the In0.1875Ga0.8125As0.75P0.25/AlP0.3125As0.6875 heterojunction (substrate: InP(001)) was studied in ML-HSE06 + spin-orbit coupling (remark: this method failed a lab check), where its hole barrier from the first layer into the second equals 0.51 eV. Within ML-r2SCAN+D3, glassy Se0.63Si0.29Ga0.08 (remark: a learned potential made the glass) is found to have a formation energy of -0.41 eV/atom. Within ML-r²SCAN, the germanium–tantalum anti-site defect pair in TaGe (Cmcm) (charge: 0) is found to have an energy to exchange two nearby atoms of 3.71 eV. glassy In0.72Al0.19Zn0.09Ox was studied in ML-r²SCAN (remark: a learned potential made the glass), where its static dielectric constant equals 14.6. PtLi2LaSi (I4mm) was studied in ML-r²SCAN, where its plasma frequency equals 4.21 eV. Within ML-r²SCAN, In2Au5Ag (Pbam) is found to have a predicted band gap of 0.00 eV. Within ML-HSE06, Ti3NbB3O13 (R3) is found to have an electronic permittivity of 4.48. The (021) surface of La2Cu5Ga (Cmcm) was studied in ML-RPBE, where its adsorption energy of N by RPBE equals -0.96 eV.